Compound; Space group; System; Method; O adsorption energy (BEEF-vdW) [eV]
Ba2Pd6ZnSi; R-3m; (10-11) face; ML-BEEF-vdW, on RPBE's structures; -0.2